Surrogate-model predictions

Calculations on Pbcn W2C(101) on Pnma SnSe(100) with ML-estimated r²SCAN+rVV10 (remark: this method failed a lab check: work of separation) yield a work of separation of 2.02 J m⁻².
With ML-estimated r²SCAN+rVV10, we obtain for cubic nickel(100) on top of cubic vanadium dihydride (110) a work of separation of 3.91 J m⁻².
With ML-estimated r²SCAN+rVV10, we obtain for the TiAl-terminated antiperovskite-structured Ti3AlC(111)/aluminum(001) interface (remark: this method has passed no lab check, and failed one on pairs that react) a work of separation of 3.27 J m⁻².
With ML-estimated r²SCAN+rVV10, we obtain for tetragonal TiGa3(001) on top of cubic sodium(100) a work of separation of 0.99 J m⁻².
Calculations on Nb(110) on B-ended Mo2B(001) (CuAl2 structure) with ML-estimated r²SCAN+rVV10 (remark: this method has passed no lab check, and failed one on pairs that react) yield a work of separation of 5.15 J m⁻².
Calculations on cubic nickel disilicide (110) on top of monoclinic hafnium triselenide (10-1) with ML-estimated r²SCAN+rVV10 (remark: this method failed a lab check: work of separation) yield a work of separation of 0.73 J m⁻².
With ML-estimated r²SCAN+rVV10, we obtain for P-3m1 HfTe2(0001) on P21/c BaO2H2(001) (remark: this method failed a lab check: work of separation) a work of separation of 0.35 J m⁻².
Calculations on the Mo-terminated A15-structured trimolybdenum silicide (110)/sodium(110) interface with ML-estimated r²SCAN+rVV10 (remark: this method has passed no lab check, and failed one on pairs that react) yield a work of separation of 1.42 J m⁻².
Calculations on cubic scandium trialuminide (110) on top of cubic sodium bromide (100) with ML-estimated r²SCAN+rVV10 (remark: this method failed a lab check: work of separation) yield a work of separation of 0.4 J m⁻².
With ML-estimated r²SCAN+rVV10, we obtain for I4/mcm W5Si3(100) on Im-3m Li(100) a work of separation of 2.17 J m⁻².
Calculations on Cmcm BaZnOS(010) on Pnma Sb2Se3(100) with ML-estimated r²SCAN+rVV10 yield a work of separation of 0.33 J m⁻².
With ML-estimated r²SCAN+rVV10, we obtain for P63/mmc Co(0001) on Fm-3m Rb2O(111) (remark: this method failed a lab check: work of separation) a work of separation of 0.66 J m⁻².